Ti2TaZr3 (space group Immm) by ML-r2SCAN → shear modulus G 38.3 GPa
SrCaCu(PO4)2 (space group No. 2) by ML-r2SCAN+U → formation energy -2.78 eV/atom